Compound, Symmetry, Theory, Reflectance (λ = 650 nm) [%]
Nb₃CSb₃, P2₁/m, ML-DFT (r2SCAN), 51.7
La₂YSi₇Ni₆Pt₂, Cmmm, ML-DFT (r2SCAN), 46.1
Co₃Mn₂Si, P6₃/mmc, ML-DFT (r2SCAN), 56.5
Sr₃LaMg₂P₈Pd₆, P4/nmm, ML-DFT (r2SCAN), 36.2
Zr5V6, C2/m, ML-DFT (r2SCAN), 58.0
AgCu₆MgY₂Sr₂, P2₁/m, ML-DFT (r2SCAN), 67.7
GaAgBa₂, R3m, ML-r²SCAN+rVV10, 63.9
ZnPt₃Dy₂, Pmm2, ML-DFT (r2SCAN), 50.4